Calculated results with some random noise added

{"compound": "3C-SiC", "system": "Al on Si's site next to Al on Si's site", "method": "approximate HSE06", "remark": "Al_Si(0) may not be converged", "association energy for Al_Si(-1) + Al_Si(0) → Al_Si–Al_Si(-1) [eV]": 0.27}
{"compound": "Si-I", "system": "nearest-neighbor pair of an extra, interstitial hydrogen atom and a F_i interstitial", "method": "approximate HSE06", "binding energy, neutral complex from neutral partners [eV]": 1.88}
{"compound": "Hf0.5Zr0.5O2 in hafnia's polar orthorhombic form, with Hf and Zr in alternate (001) planes", "system": "complex of substitutional gallium on the hafnium sublattice and substitutional lanthanum on the hafnium sublattice", "method": "approximate HSE06", "binding energy at E_F = mid-gap [eV]": 0.19}
{"compound": "In2O3", "system": "vacancy-assisted Mg on In sites (with V_In) carrying total charge -4, bixbyite", "method": "approximate r2SCAN", "remark": "The guest and the vacancy have formal charges of one sign, so they may repel, and be kept together only by the definition", "rate-limiting migration barrier (in all three dimensions) [eV]": 1.7}
{"compound": "C", "space_group": "Fd-3m", "system": "interstitial C atom in the first coordination shell of Be occupying one C site", "method": "approximate HSE06", "remark": "Be_C–C_i(+2) has rearranged away from the named sites", "binding energy when E_F lies at the valence band's top [eV]": 10.88}
{"compound": "m-HfO2", "system": "Sn-on-Hf substitution as a nearest neighbour of the Al_Hf substitutional defect", "method": "approximate HSE06", "remark": "the host may rearrange around Al_Hf–Sn_Hf(+1)", "energy of the +1/0 transition below the conduction band bottom [eV]": 5.33}
{"compound": "wurtzite GaN", "system": "P at a site normally held by N adjacent to Fe at a site normally held by Ga", "method": "approximate HSE06", "stabilization energy of the pair in Fe_Ga(0) + P_N(+1) → Fe_Ga–P_N(+1) [eV]": 0.2}
{"compound": "wurtzite BeO", "system": "substitutional Cd on the Be sublattice diffusing with a Be vacancy with charge -2", "method": "approximate r2SCAN", "energy barrier for diffusion (excluding formation) (within the (0 0 1) plane) [eV]": 2.64}
{"compound": "beta-Si3N4", "space_group": "P63/m", "system": "1NN complex of the Ti_Si substitutional defect with the C_Si substitutional defect", "method": "approximate HSE06", "transition level above valence band (-1/-2) [eV]": 3.52}
{"compound": "wurtzite AlN", "system": "Ca_Al-Hf_Al complex", "method": "approximate HSE06", "binding energy (positive if they attract) (Ca_Al(0) + Hf_Al(+1) → Ca_Al–Hf_Al(+1)) [eV]": 0.03}
{"compound": "bulk 2H-WSe2", "system": "O atom occupying a Se site beside Cl at a Se site", "method": "approximate HSE06", "binding energy (positive if they attract) (Cl_Se(0) + O_Se(0) → Cl_Se–O_Se(0)) [eV]": 0.65}
{"compound": "InP", "space_group": "F-43m", "system": "interstitial sulfur diffusion, zinc-blende, charge 0", "method": "approximate r2SCAN", "migration barrier (in all three dimensions) [eV]": 1.41}
{"compound": "HfSiO4", "space_group": "I41/amd", "system": "P on Si's site next to Ti on Hf's site", "method": "approximate HSE06", "remark": "P_Si–Ti_Hf(-5) may not be converged; some electrons of P_Si(-5) may be the host's own; P_Si(-5) may not be converged", "binding energy at E_F = the conduction band's bottom [eV]": -1.91}
{"compound": "alpha-quartz GeO2", "system": "F_O-P_Ge pair", "method": "approximate HSE06", "remark": "F_O–P_Ge(0) has rearranged away from the named sites", "charge-neutral pair binding energy [eV]": 2}
{"compound": "rock-salt TaC", "system": "Cr_Ta with a neighbouring V_Ta", "method": "approximate r2SCAN", "remark": "The lowest form has the vacancy as far from the guest as the definition allows, so they may repel, and be kept together only by the definition", "migration barrier (in all three dimensions) [eV]": 5.03}
{"compound": "monoclinic ZrO2", "system": "first-neighbour pair formed by a single Nb atom replacing Zr and Ca on the Zr sublattice", "method": "approximate HSE06", "remark": "the host may rearrange around Ca_Zr(0)", "binding energy for all-neutral constituents [eV]": 2.31}
{"compound": "zinc-blende GaP", "system": "Al interstitial in the +3 charge state", "method": "approximate r2SCAN", "migration barrier (in all three dimensions) [eV]": 1.04}
{"compound": "orthorhombic Si2N2O", "system": "aluminum at a silicon site paired with carbon on the nitrogen site", "method": "approximate HSE06", "remark": "the host may rearrange around Al_Si–C_N(+2)", "pair binding energy for a Fermi level at the valence band's top [eV]": 1.96}
{"compound": "rhombohedral LaAlO3", "space_group": "R-3c", "system": "Sr in place of one La atom", "method": "approximate HSE06", "E(0/-1) − E_VBM [eV]": 0.35}
{"compound": "zinc-blende AlAs", "space_group": "F-43m", "system": "H_i-H_i pair", "method": "approximate HSE06", "remark": "at or just beyond a band edge in HSE06", "transition level above valence band (0/-2) [eV]": 2.55}
{"compound": "TiO2", "space_group": "P42/mnm", "system": "Hf migration by the vacancy mechanism, rutile, on Ti's site, paired with a vacancy of Ti, charge -4", "method": "approximate r2SCAN", "diffusion barrier (along [0 0 1]) [eV]": 2.81}
{"compound": "α-quartz SiO2", "system": "interstitial Li atom in the first coordination shell of Ge substituting for Si", "method": "approximate HSE06", "energy released by the reaction Ge_Si(0) + Li_i(+1) → Ge_Si–Li_i(+1) [eV]": 0.38}
{"compound": "hcp Ru", "system": "Al_Ru–V_Ru complex", "method": "approximate r2SCAN", "migration enthalpy (in all three dimensions) [eV]": 2.26}
{"compound": "hexagonal La2O3", "space_group": "P-3m1", "system": "one Ge atom in place of a host La atom and the H interstitial on neighbouring sites", "method": "approximate HSE06", "remark": "the host may rearrange around Ge_La–H_i(0)", "energy released by the reaction Ge_La(+1) + H_i(-1) → Ge_La–H_i(0) [eV]": 1.04}
{"compound": "bulk 2H-WS2", "system": "Re at a site normally held by W immediately neighbouring the O_S substitutional defect", "method": "approximate HSE06", "remark": "the donor level of Re_W is probably too deep", "defect-pair binding energy for O_S(0) + Re_W(0) → O_S–Re_W(0) [eV]": -0.26}
{"compound": "SnO", "space_group": "P4/nmm", "system": "0 state of Ge_i, tetragonal", "method": "approximate r2SCAN", "energy barrier for diffusion (excluding formation) (within the (0 0 1) plane) [eV]": 0.84}
{"compound": "periclase (MgO)", "system": "F substituting for O next to an empty O lattice site", "method": "approximate HSE06", "complex binding energy with E_F at mid-gap [eV]": -0.57}
{"compound": "cubic Y2O3", "space_group": "Ia-3", "system": "Ca replacing an Y atom next to F replacing an O atom", "method": "approximate HSE06", "neutral binding energy [eV]": 5.42}
{"compound": "zinc-blende GaAs", "space_group": "F-43m", "system": "Be on the Ga sublattice immediately neighbouring substitutional Si on the As site", "method": "approximate HSE06", "E(-1/-2) − E_VBM [eV]": 0.38}
{"compound": "Ge", "system": "Al atom at an interstitial site with charge +1, diamond-cubic", "method": "approximate r2SCAN", "migration barrier (in all three dimensions) [eV]": 1.19}
{"compound": "zinc-blende ZnTe", "system": "interstitially diffusing Fe with charge +1, unpaired electrons: 3", "method": "approximate r2SCAN", "remark": "The search reached its limit of time before it had tried every likely hop, so a lower path is likelier than usual", "migration barrier (in all three dimensions) [eV]": 0.54}
{"compound": "beta-Ga2O3", "system": "Cl replacing an O atom paired with Zn on the Ga site", "method": "approximate HSE06", "binding energy evaluated at the conduction band's bottom [eV]": 0.94}